Estimates, from a fitted model

Columns: ML-estimated band gap [electron-volts]; ML-estimated bulk modulus [gigapascals]; ML-estimated characteristic Debye temperature [K]
Cs1.92Rb0.08SnCl6: 4.67 10 130
NaInSnSe4: 2.01 19 152
Mg₂Ge₀.₁₂Si₀.₈₈ (Fm3̄m, cubic): 0.79 55 562
BaMg₃O₄: 5.45 120 544
Sr₀.₀₅Mn₀.₉₅Rh₂O₄ (Fd3̄m, cubic): 1.91 190 386
La₂Cu₂S₂O₃ (I4/mmm, tetragonal): 1.97 90 329
Mn₀.₃₄Al₀.₆₆N: 2.82 170 711
LiCoP₂WO₁₀: 2.81 70 453